Estimates for ideal, clean interfaces

- R-3m PtTe(0001) on Fm-3m Ag(111): ML-r²SCAN+rVV10 interface separation energy 1.16 J m-2
- Fd-3m Si(100) on Cmc21 Sr2Nb2O7(010): ML-r²SCAN+rVV10 interface separation energy 1.13 J m-2
- FeAl3Si2(001) on top of CaSe(100): ML-r²SCAN+rVV10 (remark: this method failed a lab check: work of separation) interface separation energy 1.04 J m-2
- Pnnm CrB4(101) on P63/mmc TaS2(0001): ML-r²SCAN+rVV10 interface separation energy 1.61 J m-2
- Cr(100) on top of Cu2ZnSiTe4(001): ML-r²SCAN+rVV10 (remark: this method failed a lab check: work of separation) interface separation energy 1.8 J m-2
- ZrB12(100) on top of BaF2(111): ML-r²SCAN+rVV10 (remark: this method failed a lab check: work of separation) interface separation energy 1.01 J m-2
- Ba2In2O5(100) on top of KGa3(112): ML-r²SCAN+rVV10 interface separation energy 2.5 J m-2
- Cmcm CaAg(010) on P-6m2 WN(10-10): ML-r²SCAN+rVV10 interface separation energy 1.78 J m-2
- Tc(10-11) on top of CoSi(110): ML-r²SCAN+rVV10 interface separation energy 4.39 J m-2
- KZnF3(110) on top of KMgH3(110): ML-r²SCAN+rVV10 interface separation energy 1.96 J m-2
- ScSi(010) on top of hexagonal CdS(11-20): ML-r²SCAN+rVV10 (remark: this method failed a lab check: work of separation) interface separation energy 1.14 J m-2
- TaAs(001) on top of TbN(100): ML-r²SCAN+rVV10 (remark: this method failed a lab check: work of separation) interface separation energy 3.81 J m-2
- Sr(111) on ZnO(10−10) (wurtzite structure): ML-r²SCAN+rVV10 (remark: this method failed a lab check: a work of adhesion's change between two substrates) work of interfacial separation per unit area 1.54 J m-2
- CrO2(110) on top of hexagonal CdSe(10-10): ML-r²SCAN+rVV10 (remark: this method failed a lab check: work of separation) interface separation energy 0.71 J m-2
- MnIr(110) on top of Mg(10-10): ML-r²SCAN+rVV10 interface separation energy 3.07 J m-2
- P63/mmc Mg(0001) on P4/mmm NbIr(101): ML-r²SCAN+rVV10 interface separation energy 2.57 J m-2